Estimated by a model fitted to DFT

Compound, Method, Remark, W_sep [J/m^2]
Mg (0001) on monoclinic tungsten trioxide-structured WO3 (−101), ML-r2SCAN+rVV10, this method failed a lab check: a work of adhesion's change between two substrates, 1.7
Au (001) on orthorhombic perovskite-structured LaScO3 (100), ML-r2SCAN+rVV10, this method failed a lab check: a work of adhesion's change between two substrates, 1.1
P21/m Ir4Si5(001) on Fm-3m Ni(111), ML-r2SCAN+rVV10, -, 3.9
Fd-3m HfMo2(111) on R-3m Ge4As2Te7(0001), ML-r2SCAN+rVV10, this method failed a lab check: work of separation, 3.3